Machine-learning estimates for real and hypothetical materials (not first-principles results).

Au2La (space group #194) was studied in ML-DFT (r2SCAN), where its predicted energy gap equals 0.00 eV.
melt-quenched amorphous 72ZrO2-23SiO2-5HfO2 (mol%) was studied in ML-r2SCAN+rVV10 (remark: a learned potential made the glass), where its Young's modulus (Y) equals 120 GPa.
Within ML-DFT (r2SCAN), La2Y11Cu14Si (space group P4mm) is found to have a compression modulus of 73 GPa.
CaO6Ta2 (space group #136) was studied in ML-hybrid DFT (HSE06), where its electronic part of the relative permittivity (ε_el) equals 4.29.
Within ML-r2SCAN+rVV10, the Sn(100)/Mo2C(110) interface (remark: this method failed a lab check) is found to have a work of separation (WoS) of 2.80 J m⁻².
melt-quenched amorphous 57.3ZnO-27.4Al2O3-15.3CaO (mol%) was studied in ML-DFT (r2SCAN) (remark: a learned potential made the glass), where its zero-frequency dielectric constant equals 10.4.
ErH2 in contact with GaAs(110) was studied in ML-DFT (r2SCAN), where its energy per unit interface area equals 0.14 J m⁻².
Hg2CdBaSeS3 (space group Cm) was studied in ML-DFT (r2SCAN), where its formation energy from the elements equals -0.91 eV per atom.
Within ML-DFT (r2SCAN), Bi8In2CrSi9O36 (space group Pm) is found to have a compression modulus of 63 GPa.
Within ML-DFT (r2SCAN), O7Pr2Ti2 (space group #81) is found to have an electronic part of the relative permittivity (ε_el) of 5.16.
Within an ML model of a dielectric-dependent hybrid+SOC, PbSnO3/BaHf0.25Sn0.75O3 on KTaO3(001) (remark: this method failed a lab check) is found to have a conduction band offset (BaHf0.25Sn0.75O3 relative to PbSnO3) of 0.87 eV.
the Tl(0001)/SrMoO4(001) interface was studied in ML-r2SCAN+rVV10 with HSE06 band edges, where its Φ_Bn equals 0.70 eV.
CuB2P5 (space group I-42m) was studied in ML-DFT (r2SCAN), where its predicted energy gap equals 0.30 eV.
The (011) face of C4H8Br2N4 (space group #14) (from the bulk band edges) was studied in ML-DFT (r2SCAN), where its IP equals 6.50 eV.
As2Cu4O4Sr3 (space group #139) was studied in ML-hybrid DFT (HSE06), where its predicted energy gap equals 0.00 eV.
Within ML-r2SCAN+rVV10 with HSE06 band edges, the Nb(110)/Li-ended LiAlO2(101) interface is found to have a Φ_Bn of 1.65 eV.
Within ML-r2SCAN with HSE06 band edges, HfRh in contact with InGaP2(001) (remark: this method failed a lab check) is found to have a Φ_Bn of 0.69 eV.
a-SiO2/a-HfO2 (In oxide layer, 10.9×10¹⁴ cations cm⁻²) was studied in ML-DFT (r2SCAN) (remark: a learned potential made the glass; this method failed a lab check; the HfO2 is largely crystalline), where its V_t shift equals -0.168 V.
CuZn(110) on NbO(110) (niobium monoxide structure) was studied in ML-r2SCAN+rVV10 (remark: this method failed a lab check), where its work of separation (WoS) equals 2.56 J m⁻².
Na diffusing interstitially in Al2Ho2Na2O10Te (space group #14) (ion charge: 1, path: the easiest) was studied in ML-HSE06 on a learned potential's paths, where its barrier height for migration equals 0.24 eV.
Al2AuPdSc6 (space group #139) was studied in ML-DFT (r2SCAN), where its ω_p equals 2.35 eV.
melt-quenched amorphous 63SiO2-22HfO2-15PbO (mol%) was studied in ML-r2SCAN+rVV10 (remark: a learned potential made the glass), where its Young's modulus (Y) equals 64 GPa.
Within ML-r2SCAN+rVV10, the (201) surface of Rb5Ba4Ta4O16 (space group Cmmm) is found to have a surface formation energy of 0.48 J m⁻².
Within ML-r2SCAN with HSE06's shift, melt-quenched amorphous 47.3SrO-20.6Nb2O5-16.8Al2O3-15.3B2O3 (mol%) (remark: a learned potential made the glass; this method failed a lab check) is found to have a predicted Tauc band gap of 4.78 eV.